ML-r2SCAN+rVV10 gives SSeZn2 (P3m1, #156) (evaluated at temperature T = 300 K) a median lifetime (heat carriers) of 89 ps.